Surrogate-model predictions

cubic YSe(100)/cubic ScRh3(110) interface by ML-r2SCAN+rVV10 -> work of separation 2.6 J m-2
cubic NbRh3(100)/tetragonal PbTiO3(210) interface by ML-r2SCAN+rVV10 (remark: this method failed a lab check: work of separation) -> work of separation 2.5 J m-2
trigonal Ge2As2Te5(0001)/hexagonal MoTe2(0001) interface by ML-r2SCAN+rVV10 -> work of separation 0.3 J m-2
cubic Ni3Si(111)/hexagonal YCu5(11-21) interface by ML-r2SCAN+rVV10 -> work of separation 3.6 J m-2